At the ML-r2SCAN+rVV10 level, a two-layer Mn2NiSe4 slab (remark: this method failed a lab check) shows an energy per unit area required to separate the layers of 0.471 J m⁻².

At the ML-r2SCAN+rVV10 level, a CaPtO3(010) (Cmcm)/FeGa3(001) (P42/mnm) junction (remark: this method failed a lab check) shows a work per unit area to separate the interface into two free surfaces of 3.37 J m⁻².

According to ML-HSE06 with spin–orbit coupling, Sn0.125Si0.875/Al0.9375In0.0625As0.8125Sb0.1875, coherently strained to (001)-oriented InAs0.875P0.125 (remark: this method failed a lab check) has a valence band offset ΔEv (positive if lower in Al0.9375In0.0625As0.8125Sb0.1875) of 0.40 eV.

At the ML-r2SCAN+rVV10 level, P63/mmc Pt2Si3(0001) on I4/mcm W2B(211) (remark: this method failed a lab check) shows a work per unit area to separate the interface into two free surfaces of 3.77 J m⁻².

At the ML-r2SCAN+rVV10 level, amorphous Si13.2P10.9B8.9O67 (remark: a learned potential made the glass) shows a formation energy per atom (E_form) of -2.61 eV per atom.

According to ML-r2SCAN meta-GGA, the Mn-Sn compound Mn3Sn2 (R-3m, rhombohedral) has an unscreened plasma frequency of 2.41 eV.

At the ML-HSE06 with spin–orbit coupling level, GaAs/Si0.6875Ge0.3125 on Si0.5Ge0.5(110) (remark: this method failed a lab check) shows a conduction band offset ΔEc (positive if lower in GaAs) of -0.26 eV.

At the ML-r2SCAN+rVV10 level, the ZnInSiAs3(20-1) surface (Cm, monoclinic) shows a surface formation energy of 0.81 J m⁻².

According to ML-HSE06 hybrid DFT, Cs3Cr2I9 (R-3c) has a predicted Eg of 1.90 eV.

According to ML-HSE06 hybrid DFT, C9H13FN6O3 (P-1, triclinic) has a predicted Eg of 4.33 eV.

According to ML-r2SCAN meta-GGA, the Zr-Cu-Cd compound ZrCuCd2 (I4/mmm, tetragonal) has a predicted Eg of 0.00 eV.

At the ML-r2SCAN meta-GGA level, VW4Si3 (I4/mcm) shows an unscreened plasma frequency of 3.00 eV.

At the ML model of the study of a defect (r2SCAN, against HSE06's band edges) level, interstitial H in Sr4Sn4O11 (strontium tin oxide) (P1, triclinic) (remark: further charges may be stable) shows a ΔEf of the defect at midgap under optimal growth conditions for its formation of 0.83 eV.

According to ML-r2SCAN meta-GGA, a dilute Pt solute in Al (Fm-3m) has a solution enthalpy referenced to the pure solute element of -2.11 eV.

According to an ML model of a learned potential, amorphous Mg44Si38La18 oxide has a ρ_mass of 3.60 g/cm^3.

According to ML-r2SCAN meta-GGA, Sc3InCu2 (P4/mmm) has an unscreened plasma frequency of 4.21 eV.

According to ML-r2SCAN meta-GGA, Zn2GeS4 (I-4, tetragonal) has an ion-clamped dielectric constant of 5.70.

At the ML-r2SCAN+rVV10 level, amorphous Si23.4K10.8Na9.1O56.7 (remark: a learned potential made the glass) shows a mass density ρm of 2.32 g/cm^3.

According to ML-r2SCAN+rVV10 with HSE06 band edges, Fm-3m Al(111) on Pmn21 Te2SO7(010) (remark: this method failed a lab check) has an n-SBH of 1.25 eV.

At the ML-r2SCAN+rVV10 with HSE06 band edges level, single-layer phosphorene in contact with Ga(010) (remark: this method failed a lab check) shows an n-SBH of 0.56 eV.

According to ML-r2SCAN meta-GGA, amorphous Si16.9Mg11.5P7.5O64.1 (remark: a learned potential made the glass) has a low-frequency dielectric constant of 5.44.

According to ML-r2SCAN with HSE06's shift, amorphous Al54Cu21B14Si11 oxynitride with 40% N (remark: a learned potential made the glass; this method failed a lab check) has a predicted E_Tauc of 4.06 eV.

According to ML-r2SCAN meta-GGA, the (310) surface of Y2Hf4Al3N3 (Cmcm) has a WF of 3.55 eV.

At the ML-HSE06 hybrid DFT level, a S-site vacancy in GeS2 (Ibam, orthorhombic) (remark: further charges may be stable) shows a (0/−) CTL above the VBM of 2.65 eV.